formula & space group & method & predicted band gap [eV] \\
\hline
ThSe & P4/nmm & ML-r²SCAN & 0.0 \\